A fitted model's guesses for materials that may not exist (not first-principles results):

[ML-HSE06 + spin-orbit coupling] gallium arsenide/Hg0.125Mg0.875S0.375Se0.625 interface, (001) orientation, at the in-plane lattice constant of In0.25Al0.75As (remark: this method failed a lab check): valence band offset of the first layer with respect to the second layer = 1.64 eV
[ML-HSE06 + spin-orbit coupling] In0.625Ga0.375As0.6875P0.3125/In0.0625Al0.375Ga0.5625As interface, (001) orientation, at the in-plane lattice constant of AlP0.4375Sb0.5625 (remark: this method failed a lab check): valence band offset of the first layer with respect to the second layer = -0.02 eV
[ML-HSE06 + spin-orbit coupling] In0.25Al0.375Ga0.375P/GaAs1−xPx (x = 0.3125) interface, (001) orientation, at the in-plane lattice constant of GaAs (remark: this method failed a lab check): valence band offset of the first layer with respect to the second layer = -0.52 eV
[ML-HSE06 + spin-orbit coupling] In0.0625Ga0.9375As0.0625Sb0.9375/InxGa1−xAs (x = 0.75) interface, (001) orientation, at the in-plane lattice constant of GaSb (remark: this method failed a lab check): valence band offset of the first layer with respect to the second layer = 0.47 eV
[ML-HSE06 + spin-orbit coupling] GaAs1−xSbx (x = 0.25)/Zn0.5625Cd0.4375Se0.625Te0.375 interface, (001) orientation, at the in-plane lattice constant of GaAs (remark: this method failed a lab check): valence band offset of the first layer with respect to the second layer = 0.53 eV
[ML-HSE06 + spin-orbit coupling] Si1−xGex (x = 0.71875)/GaAs1−xPx (x = 0.1875) interface, (110) orientation, at the in-plane lattice constant of Ge (remark: this method failed a lab check): valence band offset of the first layer with respect to the second layer = 0.45 eV
[ML-HSE06 + spin-orbit coupling] In0.3125Ga0.6875As0.75Sb0.25/In0.8125Ga0.1875As0.75P0.25 interface, (001) orientation, at the in-plane lattice constant of In0.625Al0.375As (remark: this method failed a lab check): valence band offset of the first layer with respect to the second layer = 0.33 eV
[ML-HSE06 + spin-orbit coupling] GaAs0.375Sb0.625/In0.8125Al0.1875As on InAs(001) (remark: this method failed a lab check): valence band offset of the first layer with respect to the second layer = 0.56 eV